Output of a DFT surrogate for materials that may not exist (not simulated directly)

ML-r2SCAN meta-GGA run on ZnSb2 (P1) finished: CBM effective mass = 0.213 mₑ
ML-r2SCAN meta-GGA run on Sc6TcO12 (R-3, No. 148) finished: CBM effective mass = 5.6 mₑ
ML-r²SCAN+rVV10 run on Tl2PbPaCl8 (Pmmm, No. 47) finished: CBM effective mass = 12.1 mₑ
ML-r2SCAN meta-GGA run on BaAg2PdF6 (C2/m, No. 12) finished: CBM effective mass = 5.6 mₑ
ML-r²SCAN+U+rVV10 run on MnHCl3 (Pnnm, No. 58) finished: CBM effective mass = 3.3 mₑ
ML-r²SCAN+rVV10 run on C6H6F4O3Pb (P21/c, No. 14) finished: CBM effective mass = 3.1 mₑ
ML-r²SCAN+rVV10 run on RbHCl (P21/c) finished: CBM effective mass = 0.72 mₑ
ML-r2SCAN meta-GGA run on CsCN5 (P4/mmm, No. 123) finished: CBM effective mass = 4.0 mₑ